Estimated by a model fitted to DFT

We ran ML-HSE06 on Fe substituting for Al paired with Ti at a site normally held by Al at nearest-neighbour distance in wurtzite AlN and found that its neutral-state association energy is 1.01 eV. We ran ML-HSE06 on the Ba_Zr-N_O complex in HfZrO4 in Pc (an ordered alloy) and found that its neutral binding energy is 2.26 eV. We ran ML-predicted HSE06 on the 1NN complex of a single Na interstitial with one Li atom in an interstitial position in zinc-blende GaP in F-43m and found that its binding energy, neutral complex from neutral partners is -0.08 eV. When one Cu atom in an interstitial position paired with Re on the Hf sublattice at nearest-neighbour distance in monoclinic HfO2 in P21/c is calculated with ML-estimated HSE06, the binding energy (positive if they attract) (Re_Hf(0) + Cu_i(-1) → Re_Hf–Cu_i(-1)) is 1.16 eV. We ran ML-predicted HSE06 on interstitial Cr next to interstitial Fe in 4H-SiC and found that its charge-conserving binding energy for Cr_i(+2) + Fe_i(+1) → Cr_i–Fe_i(+3) is -0.45 eV. When As on Ge's site next to Te on Ge's site in germanium is calculated with ML-estimated HSE06, the energy released by the reaction As_Ge(+1) + Te_Ge(+2) → As_Ge–Te_Ge(+3) is -0.86 eV. We ran ML-predicted HSE06 on the C_Ga-Cl_O complex in β-Ga2O3 and found that its pair binding energy for a Fermi level at mid-gap is 0.4 eV. We ran ML-estimated HSE06 on Ta at a site normally held by In and one Zr atom in place of a host In atom on neighbouring sites in bixbyite In2O3 and found that its binding energy evaluated at mid-gap is -0.57 eV. We ran ML-estimated HSE06 on a complex of N substituting for O and Mg occupying one Sn site at nearest-neighbour separation in cassiterite (SnO2) and found that its energy lowering upon pairing, Mg_Sn(+1) + N_O(0) → Mg_Sn–N_O(+1) is 3.16 eV. We ran ML-predicted HSE06 on a complex of F on the N site and Zr substituting for Ga in wurtzite GaN in P63mc and found that its fixed-charge binding energy for F_N(+2) + Zr_Ga(+1) → F_N–Zr_Ga(+3) is -1.03 eV. We ran ML-estimated HSE06 on a complex of iron at an aluminum site and gallium in place of one aluminum atom in α-Al2O3 in R-3c and found that its pair binding energy (Fe_Al(-2) + Ga_Al(0) → Fe_Al–Ga_Al(-2)) is 0.1 eV. When one Nb atom in place of a host Si atom and an interstitial H atom side by side in α-quartz SiO2 in P3221 is calculated with ML-estimated HSE06, the binding energy (positive if they attract) (Nb_Si(0) + H_i(-1) → Nb_Si–H_i(-1)) is 1.2 eV. We ran estimated HSE06 on a Mg_Hf substitution paired with a molybdenum atom occupying a silicon site in hafnon, HfSiO4 and found that its E_B (neutral) is 6.67 eV. When a nearest-neighbor pair of substitutional Ta on the La sublattice and a Re atom occupying a La site in hexagonal La2O3 is calculated with ML-HSE06, the complex binding energy for total charge +5 is -0.1 eV. When Sc on Zr's site next to interstitial N in zircon-type ZrSiO4 is calculated with ML-estimated HSE06, the binding energy of the pair in charge state -1 is 0.23 eV. We ran ML-predicted HSE06 on a complex of Fe at a Si site and interstitial Cu in silicon and found that its binding energy (positive if they attract) (Fe_Si(0) + Cu_i(+1) → Fe_Si–Cu_i(+1)) is 0.43 eV.